These notes report only estimates from a machine-learned model of what the named methods would give, not calculations or measurements. Some random noise has been added.

Q: What is the ML-estimated HSE06 pair dissociation energy (energy needed to split the neutral pair into isolated neutral defects) for a pair of adjacent defects in SiGe, ordered as zinc blende (the real alloy is random) comprising an interstitial Pt atom and substitutional Ga on the Si site? A: about 1.3 eV.
In this work, the film-substrate work of separation (including relaxation, with the impurity remaining on the surface where it is more stable) for Cr(110) on NbB(111) (CrB structure) with an amount of Mn equivalent to 1/3 ML trapped beneath the film (remark: this method has passed no lab check, and failed one on pairs that react) at the ML-estimated r2SCAN+rVV10 level is about 4.4 J/m².
With exchange and correlation described by ML-estimated r2SCAN+rVV10, the work of separation (relaxed separated slabs minus the joined interface, per unit area, with the impurity on its preferred side) for the Cd(0001)/M′-fergusonite-type YTaO4(-111) junction incorporating 0.44 ML of O (remark: this method failed a lab check: a work of adhesion's change between two substrates) is 1.0 J/m².
For a system consisting of the 1NN complex of the Mg_In substitutional defect with a single Mn interstitial in InGaAs2 (P-4m2), the ML-estimated HSE06 pair stabilization energy (energy saved by combining two neutral defects into a neutral complex) is 1.6 eV.
Estimated separation energy per unit area (after relaxation, impurity kept on the side that minimizes the energy) for a layer of Pt(111) on a substrate of rhenium trioxide-type ReO3(110) with a sheet density of 6.3e14 C atoms per cm² sandwiched between them (remark: not checked against measurements) (ML-estimated r2SCAN): 0.2 J/m².
The value we adopt for the ML-estimated r2SCAN relaxed interfacial work of separation of the Ir(001)/RuB2(110) (ruthenium diboride structure) stack with H at a dose of 1.1e15 cm^-2 between the layers (remark: not checked against measurements) is 2.45 J/m².
Result for a monovacancy with one Be substituted in its first shell in Si with an interstitial Co atom attached, ML-estimated HSE06 level, interstitial binding energy (relative to the existing neutral cluster and a distant neutral interstitial, positive if bound): about 3.5 eV.
ML-estimated HSE06 neutral-pair binding energy for a complex of interstitial H and an extra O atom between lattice sites at nearest-neighbour separation in zinc-blende ZnSe: about 3.2 eV.
With the ML-estimated HSE06 functional, the defect-defect binding energy for the Bi-on-Ge substitution immediately neighbouring a substitutional Ca atom in Ge (remark: all defects neutral) works out to about 1.5 eV.
In the ML-estimated HSE06 description of the Si_N substitutional defect as a nearest neighbour of a single Bi atom replacing B in cubic BN, the neutral-state binding energy is 4.8 eV.
For the neutral-state binding energy for Pt on the B sublattice immediately neighbouring the H_N substitutional defect in bulk hexagonal BN, the ML-estimated HSE06 value is about 6.9 eV.
In this work, the pair stabilization energy (energy saved by combining two neutral defects into a neutral complex) for an extra Cr atom between lattice sites and the F interstitial in adjacent positions in the SiGe (F-43m) lattice at the ML-estimated HSE06 level is 0.7 eV.
Q: What is the ML-estimated r2SCAN segregation energy (dopant energy at the best interface site minus that inside the semiconductor) for In substituting for Si in the interfacial region of PdAs2/Si(001) (remark: an idealized interface)? A: -1.5 eV.
[ML-estimated HSE06] The binding energy (drop in energy from two distant neutral defects to one neutral pair) for the 1NN complex of a single Se atom replacing O with an interstitial Cr atom in Hf0.5Zr0.5O2 in hafnia's polar orthorhombic form, with Hf and Zr in alternate (001) planes is 0.38 eV.
When Hf on the W sublattice directly beside Au at a site normally held by W in monolayer WSe2 is treated with ML-estimated HSE06, the neutral-pair binding energy (positive when the pair is more stable than its separate neutral parts) is 1.01 eV.
In this work, the relaxed interfacial work of separation for Rh(001) on zircon-type ZrSiO4(101) with a sheet density of 5.1e14 P atoms per cm² where the two meet (remark: this method failed a lab check: a work of adhesion's change between two substrates) at the ML-estimated r2SCAN+rVV10 level is 1.1 J/m².
With the ML-estimated HSE06 functional, the trapping energy (energy released when the neutral cluster binds one more neutral interstitial) for a complex of one vacancy and two Te on adjoining lattice sites in Ge with interstitial Ag attached works out to 2.43 eV.
Result for one Zn atom in place of a host Si atom located at the Si(001)/ZrGe boundary (remark: an idealized interface), ML-estimated r2SCAN level, dopant segregation energy: -1.99 eV.
